ML-RPBE predicts that the (010) surface plane of La₆Hf₄Rh₃N₁₁ [#66] has an E_ads(N) from RPBE of 0.44 eV.
ML-r2SCAN meta-GGA predicts that ordered Sr₀.₆Ca₀.₄O [#166] has a shear elastic modulus of 65 GPa.
ML-HSE06 hybrid DFT gives CsPd₂S₃ [#166] a predicted band gap Eg of 1.82 eV.
ML-r2SCAN meta-GGA gives non-crystalline Si₂₃.₇K₁₁.₂Na₈.₂O₅₇ (remark: a learned potential made the glass) a static dielectric constant of 5.95.